# Neural-network predictions for possibly hypothetical materials (not simulated directly)

[ML-r2SCAN] NaLa(CO3)2 in Pmc21: frequency ω of the strongest infrared-active mode = 1435 cm^-1